compound  functional  remark  formation energy per atom [eV/atom]
a-(Al$_{2}$O$_{3}$)$_{0.87}$(B$_{2}$O$_{3}$)$_{0.13}$  ML-r2SCAN+rVV10  a learned potential made the glass  -3.1
a-Si$_{0.63}$B$_{0.37}$O$_{1.556}$N$_{0.173}$  ML-r2SCAN+rVV10  a learned potential made the glass  -2.6
amorphous Al79Ta19Y2 oxynitride with 53% N  ML-r2SCAN+rVV10  a learned potential made the glass  -2.2
a-Zr$_{0.51}$Al$_{0.49}$O$_{0.841}$N$_{0.609}$  ML-r2SCAN+rVV10  a learned potential made the glass  -2.6
amorphous Mo54Ta40Li6 oxide  ML-r2SCAN+rVV10  a learned potential made the glass  -2.6
a-W$_{0.57}$Hf$_{0.37}$Si$_{0.06}$O$_{1.713}$N$_{0.571}$  ML-r2SCAN+rVV10  a learned potential made the glass  -2.3
a-(SnO$_{2}$)$_{0.718}$(Al$_{2}$O$_{3}$)$_{0.282}$  ML-r2SCAN+rVV10  a learned potential made the glass  -2.3
a-Si$_{70}$H$_{23}$N$_{7}$ (2.065 g/cm3)  ML-r2SCAN+rVV10  a learned potential made the glass  0.1
a-Ge$_{24}$As$_{11}$S$_{65}$ (at.%)  ML-r2SCAN+rVV10  a learned potential made the glass  -0.2
a-Ge$_{43}$Si$_{15}$Te$_{26}$Se$_{16}$ (at.%)  ML-r2SCAN+rVV10  a learned potential made the glass  0.0
a-(Ta$_{2}$O$_{5}$)$_{0.457}$(Nb$_{2}$O$_{5}$)$_{0.448}$(SiO$_{2}$)$_{0.095}$  ML-r2SCAN+rVV10  a learned potential made the glass  -2.9
a-(HfO$_{2}$)$_{0.749}$(La$_{2}$O$_{3}$)$_{0.117}$(SiO$_{2}$)$_{0.089}$(BaO)$_{0.045}$  ML-r2SCAN+rVV10  a learned potential made the glass  -3.7